Surrogate-model predictions

I4/mcm Zr2Si(001) on Pnma CaSc2O4(001) / ML-estimated r2SCAN+rVV10 (remark: this method failed a lab check: work of separation) / work of separation: 2 J/m²
R-3m Bi4Se3(0001) on I4/mmm TiGa3(101) / ML-estimated r2SCAN+rVV10 / work of separation: 1.2 J/m²
CuAu(101) bonded to Ta-terminated Ta₂AlC(0001) / ML-estimated r2SCAN+rVV10 (remark: this method has passed no lab check, and failed one on pairs that react) / work of separation: 3.9 J/m²
Be(0001) bonded to B-terminated Mo₂B(001) / ML-estimated r2SCAN+rVV10 (remark: this method has passed no lab check, and failed one on pairs that react) / work of separation: 3.7 J/m²
hexagonal AlN(101̄0)/orthorhombic RuP₂(001) / ML-estimated r2SCAN+rVV10 / work of separation: 2.4 J/m²
fcc Rh(110)/trigonal La₂O₃(0001) / ML-estimated r2SCAN+rVV10 (remark: this method failed a lab check: work of separation) / work of separation: 1.5 J/m²
P6/mmm MgB2(0001) on C2/m TaTe2(20-1) / ML-estimated r2SCAN+rVV10 / work of separation: 0.9 J/m²
P42/mnm MoO2(100) on Fm-3m AgCl(110) / ML-estimated r2SCAN+rVV10 (remark: this method failed a lab check: work of separation) / work of separation: 0.4 J/m²
orthorhombic Ni₂Ge(100)/bcc Na(110) / ML-estimated r2SCAN+rVV10 / work of separation: 1.5 J/m²
Fm-3m Cu(100) on Pm-3m TiRu(110) / ML-estimated r2SCAN+rVV10 / work of separation: 4.2 J/m²
Fd-3m HfMo2(110) on P4/nmm ZrS(001) / ML-estimated r2SCAN+rVV10 / work of separation: 2.3 J/m²
cubic Ca(100)/tetragonal Na₂HgO₂(001) / ML-estimated r2SCAN+rVV10 (remark: this method failed a lab check: work of separation) / work of separation: 0.9 J/m²
hexagonal Pt₂B(0001)/cubic K₂SiF₆(111) / ML-estimated r2SCAN+rVV10 (remark: this method failed a lab check: work of separation) / work of separation: 0.3 J/m²
orthorhombic BaAg₂(121)/tetragonal ZrO₂(100) / ML-estimated r2SCAN+rVV10 (remark: this method failed a lab check: work of separation) / work of separation: 0.9 J/m²
CuZn(110) on LaScO3(010) (orthorhombic perovskite structure) / ML-estimated r2SCAN+rVV10 (remark: this method failed a lab check: a work of adhesion's change between two substrates) / work of separation: 1.4 J/m²
hexagonal Mg(0001)/orthorhombic Cs₂S₃(010) / ML-estimated r2SCAN+rVV10 (remark: this method failed a lab check: work of separation) / work of separation: 0.3 J/m²